Estimated by a model fitted to DFT

Fm-3m Pd(111) on Pca21 HfO2(100)
functional: surrogate r²SCAN+rVV10
remark: this method failed a lab check: work of separation
work of separation: 1.41 J/m²

Fe2B(001) [I4/mcm]/MnS(100) [Fm-3m]
functional: surrogate r²SCAN+rVV10
remark: this method failed a lab check: work of separation
work of separation: 2.11 J/m²

ZrTe(10-10) [P-6m2]/Ir3Si4(100) [Pnma]
functional: surrogate r²SCAN+rVV10
work of separation: 1.1 J/m²

SrS(100) [Fm-3m]/BaF2(110) [Fm-3m]
functional: surrogate r²SCAN+rVV10
work of separation: 0.78 J/m²

ZrMo2(100) [Fd-3m]/NaAlF4(010) [Cmcm]
functional: surrogate r²SCAN+rVV10
remark: this method failed a lab check: work of separation
work of separation: 0.61 J/m²

TaS2(0001) [P63/mmc]/InVO4(010) [Cmcm]
functional: surrogate r²SCAN+rVV10
remark: this method failed a lab check: work of separation
work of separation: 0.28 J/m²

Pnma SrRuO3(100) on Fm-3m Rh(110)
functional: surrogate r²SCAN+rVV10
work of separation: 2.52 J/m²

Ir(110) [Fm-3m]/PrPt2(100) [Fd-3m]
functional: surrogate r²SCAN+rVV10
work of separation: 4.48 J/m²

CuZn(110) on Mo2C(101) (ζ-Fe2N structure)
functional: surrogate r²SCAN+rVV10
remark: this method has passed no lab check, and failed one on pairs that react
work of separation: 3 J/m²

Nb-terminated aluminium diboride-structured NbB2(0001) with a Re(0001) overlayer
functional: surrogate r²SCAN+rVV10
remark: this method has passed no lab check, and failed one on pairs that react
work of separation: 5.62 J/m²

CaAg(010) [Cmcm]/TlF(100) [Pbcm]
functional: surrogate r²SCAN+rVV10
remark: this method failed a lab check: work of separation
work of separation: 0.57 J/m²

TbMg(100) [Pm-3m]/RuP2(101) [Pnnm]
functional: surrogate r²SCAN+rVV10
remark: this method failed a lab check: work of separation
work of separation: 3.6 J/m²

P21/m TaSe3(10-1) on P21/m Ir4Si5(001)
functional: surrogate r²SCAN+rVV10
work of separation: 0.76 J/m²

RuO2(100) [P42/mnm]/SrPd2(100) [Fd-3m]
functional: surrogate r²SCAN+rVV10
work of separation: 2.47 J/m²

P63/mmc Ti(10-11) on Pnma Ni3B(010)
functional: surrogate r²SCAN+rVV10
work of separation: 5.71 J/m²

Ti2C(100) [Fd-3m]/IrGe4(10-11) [P3121]
functional: surrogate r²SCAN+rVV10
work of separation: 2.8 J/m²

SnS(100) [Pnma]/LaCuO2(01-12) [R-3m]
functional: surrogate r²SCAN+rVV10
work of separation: 0.62 J/m²

P42/mnm V8N(110) on Fddd TiGe2(111)
functional: surrogate r²SCAN+rVV10
work of separation: 3.89 J/m²

Fm-3m CaO(100) on Fm-3m Rb2PtCl6(110)
functional: surrogate r²SCAN+rVV10
work of separation: 0.27 J/m²

HfMo2(111) [Fd-3m]/TmTl(111) [Pm-3m]
functional: surrogate r²SCAN+rVV10
work of separation: 3.73 J/m²

TbZn(110) [Pm-3m]/Pt2Ge3(100) [Pnma]
functional: surrogate r²SCAN+rVV10
work of separation: 3.01 J/m²

TaNi3(001) [Pmmn]/ErAs(100) [Fm-3m]
functional: surrogate r²SCAN+rVV10
work of separation: 2.6 J/m²

TiAl(101) on MgSiN2(100) (β-NaFeO2 structure)
functional: surrogate r²SCAN+rVV10
remark: this method failed its lab check
work of separation: 2.6 J/m²

Fe(110) [Im-3m]/Ti2C(100) [Fd-3m]
functional: surrogate r²SCAN+rVV10
work of separation: 3.88 J/m²